compound, space group, case, theory, defect formation energy [eV]
hexagonal Ga1 N5 Si3, "P-6, No. 174", "Vac(Si)⁰, Si-rich", ML-DFT (r2SCAN), 9.14
trigonal La1 N6 Sc6 Zr2, "P-31m, No. 162", "Vac(N)⁰, N-rich", ML-r2SCAN+rVV10, 4.82
Hg4CuTe5, R3m, "neutral Cu vacancy, Cu-rich", ML-r2SCAN+rVV10, 0.72
hexagonal Mo2 N6 W1, "P-6m2, No. 187", "Vac(W)⁰, W-rich", ML-r2SCAN+rVV10, 7.09
tetragonal Al3 La1 Pd1, "I4mm, No. 107", "Vac(Pd)⁰, Pd-rich", ML-DFT (r2SCAN), 2.81
hexagonal Se2 W1, "P63/mmc, No. 194", "Vac(Se)⁰, Se-rich", ML-HSE06+D3, 3.22
orthorhombic Co1 Hf2 La1 N4, "Pmma, No. 51", "Vac(N)⁰, N-rich", ML-DFT (r2SCAN), 2.22
orthorhombic Ir1 O6 Ti2, "Pbcn, No. 60", "Vac(O)⁰, O-rich", ML-DFT (r2SCAN), 3.36
orthorhombic Ge1 O4 Sr2, "Ama2, No. 40", "Vac(Ge)⁰, Ge-rich", ML-DFT (r2SCAN), 9.16
triclinic Hf7 O16 Pu1, "P1, No. 1", "Vac(Pu)⁰, Pu-rich", ML-DFT (r2SCAN), 13.79
AgMn3Sn2S8, R3m, "neutral Sn vacancy, Sn-rich", ML-DFT (r2SCAN), 1.68
CaAuGa2, Cmcm, "neutral Au vacancy, Au-rich", ML-DFT (r2SCAN), 1.88
TiAl4, Cm, "neutral Ti vacancy, Ti-rich", ML-DFT (r2SCAN), 2.04
monoclinic O7 Sc2 Sn2, "C2/m, No. 12", "Vac(O)⁰, O-rich", ML-DFT (r2SCAN), 3.07
rhombohedral As2 Ca6 N1 S1, "R3m, No. 160", "Vac(N)⁰, N-rich", ML-DFT-PBEsol, 3.03
tetragonal Ga1 Hg2 In1, "I-42d, No. 122", "Vac(Ga)⁰, Ga-rich", ML-r2SCAN+rVV10, 0.35